* InGaSb (In fraction 0.1875)/InAlSb (In fraction 0.625) heterojunction (substrate: In<sub>0.5</sub>Al<sub>0.5</sub>Sb(001)): ML-HSE06 + SOC (remark: this method failed a lab check) valence band discontinuity ΔE<sub>v</sub> (positive if higher in In<sub>0.1875</sub>Ga<sub>0.8125</sub>Sb) 0.3 eV
* SiGe (Ge fraction 0.78125)/Sn heterojunction (substrate: Si<sub>0.75</sub>Ge<sub>0.25</sub>(001)): ML-HSE06 + SOC (remark: this method failed a lab check) valence band discontinuity ΔE<sub>v</sub> (positive if higher in Si<sub>0.21875</sub>Ge<sub>0.78125</sub>) -0.3 eV
* In<sub>0.125</sub>Al<sub>0.6875</sub>Ga<sub>0.1875</sub>N/In<sub>0.125</sub>Al<sub>0.125</sub>Ga<sub>0.75</sub>N heterojunction (substrate: GaN(10−10)): ML-HSE06 + SOC (remark: this method failed a lab check) valence band discontinuity ΔE<sub>v</sub> (positive if higher in In<sub>0.125</sub>Al<sub>0.6875</sub>Ga<sub>0.1875</sub>N) -0.4 eV
* In0.3125Ga0.6875As/InP on Zn0.625Cd0.375Se(001): ML-HSE06 + SOC (remark: this method failed a lab check) valence band discontinuity ΔE<sub>v</sub> (positive if higher in In<sub>0.3125</sub>Ga<sub>0.6875</sub>As) 0.4 eV